Estimated by a model fitted to DFT

[ML-predicted HSE06] monoclinic HfO2, Ti_Hf substitutional defect adjacent to Mo on the Hf sublattice: defect-pair binding energy for Mo_Hf(-1) + Ti_Hf(-1) → Mo_Hf–Ti_Hf(-2) = -0.16 eV